Estimated by a model fitted to DFT

- hexagonal MnAs (10$\bar{1}$0) grown on orthorhombic SnWO$_4$ (010): ML-r2SCAN+rVV10 (remark: this method failed a lab check: work of separation) interface separation energy 0.46 J/m²
- orthorhombic Cs$_2$S$_3$ (110) grown on tetragonal BaS$_3$ (101): ML-r2SCAN+rVV10 interface separation energy 0.53 J/m²
- cubic TbHg (111) grown on orthorhombic MoP$_2$ (111): ML-r2SCAN+rVV10 interface separation energy 2.73 J/m²
- hexagonal Ti$_2$AlN (0001) grown on orthorhombic MoGe$_2$ (100): ML-r2SCAN+rVV10 interface separation energy 4.22 J/m²
- hexagonal TaSi$_2$ (0001) grown on cubic Cu (111): ML-r2SCAN+rVV10 interface separation energy 3.59 J/m²
- Pm-3m RuAl(110) on Pm-3m UO3(100): ML-r2SCAN+rVV10 (remark: this method failed a lab check: work of separation) interface separation energy 1.75 J/m²
- Fm-3m Ag(111) on Pbca HfO2(011): ML-r2SCAN+rVV10 (remark: this method failed a lab check: work of separation) interface separation energy 0.94 J/m²
- YB$_6$ (111) (calcium hexaboride structure)/Zn (0001) interface: ML-r2SCAN+rVV10 (remark: this method has passed no lab check, and failed one on pairs that react) work of interfacial separation per unit area 1 J/m²
- cubic LaBi (100) grown on hexagonal YB$_2$ (11$\bar{2}$0): ML-r2SCAN+rVV10 interface separation energy 1.39 J/m²
- hexagonal NbN (10$\bar{1}$2) grown on cubic YPd$_3$ (111): ML-r2SCAN+rVV10 interface separation energy 3.26 J/m²
- P42/mnm CoGa3(100) on P42/mnm TiO2(100): ML-r2SCAN+rVV10 (remark: this method failed a lab check: work of separation) interface separation energy 0.99 J/m²
- cubic Cu (100) grown on cubic PdCu$_3$ (110): ML-r2SCAN+rVV10 interface separation energy 3.57 J/m²
- F-43m NiMnSb(100) on F-43m SiC(100): ML-r2SCAN+rVV10 (remark: this method failed a lab check: work of separation) interface separation energy 4.68 J/m²
- P63/mmc Os(10-10) on R-3m PtCoO2(0001): ML-r2SCAN+rVV10 interface separation energy 6.18 J/m²
- cubic HoTl (110) grown on orthorhombic Ru$_2$Si (010): ML-r2SCAN+rVV10 interface separation energy 3.26 J/m²
- cubic HfB$_{12}$ (111) grown on rhombohedral Ga$_2$O$_3$ (10$\bar{1}$1): ML-r2SCAN+rVV10 (remark: this method failed a lab check: work of separation) interface separation energy 3.01 J/m²
- orthorhombic Pd$_2$B (110) grown on cubic Nb$_3$Ge (111): ML-r2SCAN+rVV10 interface separation energy 3.52 J/m²
- Im-3m W(100) on Pnma TiB(101): ML-r2SCAN+rVV10 interface separation energy 6.08 J/m²
- cubic AlAs (110) grown on cubic CdS (100): ML-r2SCAN+rVV10 interface separation energy 1.24 J/m²
- P63/mmc Pm(0001) on Im-3m Ta(110): ML-r2SCAN+rVV10 interface separation energy 3.08 J/m²
- orthorhombic Zr$_2$Se (010) grown on hexagonal LiPd (0001): ML-r2SCAN+rVV10 interface separation energy 3.02 J/m²
- cubic ScPt (111) grown on orthorhombic Sb$_2$Se$_3$ (100): ML-r2SCAN+rVV10 (remark: this method failed a lab check: work of separation) interface separation energy 2.16 J/m²
- cubic Ni$_3$Si (110) grown on tetragonal AgLaOS (102): ML-r2SCAN+rVV10 (remark: this method failed a lab check: work of separation) interface separation energy 2 J/m²
- P6/mmm TiB2(10-12) on C2/c LuNbO4(110): ML-r2SCAN+rVV10 (remark: this method failed a lab check: work of separation) interface separation energy 2.53 J/m²
- hexagonal Ti$_2$AlN (0001) grown on tetragonal Nb$_5$Ge$_3$ (101): ML-r2SCAN+rVV10 interface separation energy 4.71 J/m²
- cubic TiN (100) grown on monoclinic XeF$_3$ (11$\bar{1}$): ML-r2SCAN+rVV10 (remark: this method failed a lab check: work of separation) interface separation energy 5.21 J/m²
- hexagonal Nb$_2$GaC (0001) grown on cubic Co (100): ML-r2SCAN+rVV10 interface separation energy 4.74 J/m²
- orthorhombic FeAl$_3$Si$_2$ (110) grown on rhombohedral TlBiTe$_2$ (01$\bar{1}$2): ML-r2SCAN+rVV10 (remark: this method failed a lab check: work of separation) interface separation energy 0.98 J/m²
- hexagonal Ta$_2$GaC (0001) grown on cubic MgS (100): ML-r2SCAN+rVV10 (remark: this method failed a lab check: work of separation) interface separation energy 1.62 J/m²
- hexagonal Ti$_2$AlN (0001) grown on trigonal TiTe$_2$ (0001): ML-r2SCAN+rVV10 interface separation energy 2.25 J/m²
- P212121 BaSiO3(001) on P42/mnm SnO2(100): ML-r2SCAN+rVV10 interface separation energy 1.08 J/m²
- cubic Pt (111) grown on cubic NaCl (110): ML-r2SCAN+rVV10 (remark: this method failed a lab check: work of separation) interface separation energy 0.71 J/m²